| Compound | Symmetry | Functional | Energetic preference for ferromagnetism over the lowest-lying alternative ordering [meV per magnetic atom] |
|---|---|---|---|
| Pd3V6TaZr3 | No. 160 | ML-DFT-r2SCAN | -18 |
| ScZrSi2CoPd11 | No. 38 | ML-DFT-r2SCAN | -7 |
| RuGa20Y11O48 | No. 22 | ML-DFT-PBEsol | 0 |
| Cu5RuO4 | P4/mmm | ML-DFT-r2SCAN | -8 |
| IrNiBa2O6 | No. 225 | ML-DFT-r2SCAN | -38 |
| Cu8RhGa8P31N32 | P1 | ML-DFT-r2SCAN | -1 |
| Al4FePb3 | No. 166 | ML-DFT-r2SCAN | -10 |
| IrK2H5 | No. 123 | ML-DFT-r2SCAN | -5 |
| SrCr2Te4 | Imma | ML-r2SCAN+rVV10 | 11 |
| SnFe2Zn12Y6 | No. 15 | ML-DFT-r2SCAN | -23 |
| V4NiCuO12 | No. 2 | ML-DFT-HSE06 | -1 |
| Ba4RuO8 | No. 11 | ML-DFT-r2SCAN | -6 |
| MnMg7Te4O24 | No. 6 | ML-r2SCAN+U | 0 |
| FeGa4Sr3Si2O14 | No. 4 | ML-DFT-r2SCAN | -1 |
| IrTa2 | Fd-3m | ML-DFT-r2SCAN | 2 |
| Ni8GePt2 | No. 15 | ML-r2SCAN+rVV10 | 14 |